Values estimated by a neural network for real and hypothetical materials (not calculations):

ML-r2SCAN predicts that GdB6 on top of N-terminated diamond(001) has a specific interfacial energy of 2.08 J m-2.